Rough figures, taken from calculations and perturbed at random

We ran approximate DFT-HSE06 on a Cl-for-O substitution complexed with a Na-for-Cu substitution in cuprite Cu₂O (remark: Cl_O–Na_Cu(-1) has rearranged away from the named sites) and found that its transition level ε(+/-) measured from the VBM is 1.55 eV.